Calculated results with some random noise added

approximate HSE06 run on HfO2 (Pca21), substitutional Mg on the Hf sublattice next to an extra, interstitial H atom (remark: the host may rearrange around Mg_Hf–H_i(+1)) finished: energy of the +1/-1 transition above the valence band top = 1.02 eV
approximate HSE06 run on rutile SnO2 (P42/mnm), F on O's site next to Ga on Sn's site finished: energy of the +1/0 transition above the valence band top = 0.14 eV
approximate HSE06 run on hafnon (HfSiO4), H interstitial in the first coordination shell of La occupying one Hf site finished: +2/+1 ionization level above the VBM = 0.62 eV
approximate HSE06 run on alpha-Al2O3 (R-3c), O monovacancy next to Hf at a site normally held by Al finished: transition level above valence band (+3/+2) = 2.77 eV
approximate HSE06 run on 4H-SiC (P63mc), F_i interstitial beside the Si vacancy (remark: v_Si–F_i can rearrange into a lower defect) finished: thermodynamic -1/-2 level above the valence band = 1.79 eV
approximate HSE06 run on zinc-blende ZnSe, Al at a Zn site next to a vacant Zn site (remark: the host may rearrange around Al_Zn–v_Zn(+1)) finished: +1/0 ionization level above the VBM = 0.42 eV
approximate HSE06 run on cubic Y2O3 (Ia-3), Ca replacing an Y atom finished: 0/-1 level relative to the VBM = 0.76 eV
approximate HSE06 run on bulk 2H-WSe2, single P atom replacing Se in the first coordination shell of substitutional O on the Se site finished: thermodynamic 0/-1 level above the valence band = -0.03 eV
approximate HSE06 run on MgO (Fm-3m), O vacancy paired with a single O vacancy at nearest-neighbour distance finished: transition level above valence band (+3/+2) = 2.86 eV
approximate HSE06 run on HfZrO4 (Pc), Mg at a site normally held by Hf in the first coordination shell of Y occupying one Hf site, an ordered alloy (remark: Mg_Hf–Y_Hf(-3) can rearrange into a lower defect; Mg_Hf–Y_Hf can rearrange into a lower defect) finished: thermodynamic charge transition level (-1/-3) from the valence band = 1.63 eV
approximate HSE06 run on wurtzite GaN, interstitial N beside S substituting for N finished: ε(+1/0) above the valence band maximum = 1.1 eV
approximate HSE06 run on zinc-blende InP, N on P's site next to a vacancy of In (remark: N_P–v_In(+1) can rearrange into a lower defect; the host may rearrange around N_P–v_In(+1); N_P–v_In can rearrange into a lower defect) finished: ε(+1/-2) − E_V = 0.65 eV
approximate HSE06 run on cubic Sc2O3 (Ia-3), Al on Sc's site finished: ε(0/-1) referenced to the valence band edge = 5.62 eV
approximate HSE06 run on zircon (ZrSiO4), interstitial H atom directly beside the P_Si substitutional defect finished: +2/0 level relative to the VBM = 4.27 eV
approximate HSE06 run on c-Si, B on Si's site next to interstitial Mn finished: +1/0 charge-state transition energy above the VBM = 0.3 eV
approximate HSE06 run on monoclinic ZrO2, Al substituting for Zr and Sc on the Zr sublattice on neighbouring sites (remark: the host may rearrange around Al_Zr–Sc_Zr(0)) finished: transition level above valence band (0/-2) = 1.45 eV
approximate HSE06 run on cuprite (Cu2O), V_Cu defect next to a single O vacancy finished: thermodynamic 0/-1 level above the valence band = 0.49 eV
approximate HSE06 run on c-BN, Be on B's site next to C on N's site finished: ε(0/-1) − E_V = 1.16 eV
approximate HSE06 run on anatase TiO2, nitrogen substituting for oxygen next to nitrogen in place of one oxygen atom (remark: N_O–N_O(+8) has rearranged away from the named sites; N_O–N_O(+8) may not be converged; N_O–N_O(+6) may not be converged; a level of N_O–N_O may be missing) finished: +8/+6 ionization level above the VBM = 0.44 eV